monolayer BiOI on CoSi2(111) / ML-r2SCAN+rVV10 with HSE06 band edges (remark: this method failed a lab check) / electron barrier 0.1 eV
SnS monolayer supported on Y(10-10) / ML-r2SCAN+rVV10 with HSE06 band edges (remark: this method failed a lab check) / electron barrier 0.8 eV